Output of a DFT surrogate (not simulated directly)

Within ML-r²SCAN, Cr1 Li4 O6 Pd1 (Pc) is found to have a mean electron effective mass of 11.9 m_e.

Within ML-r²SCAN, SrLiAsSe2O2 (P63) is found to have a static dielectric constant of 8.8.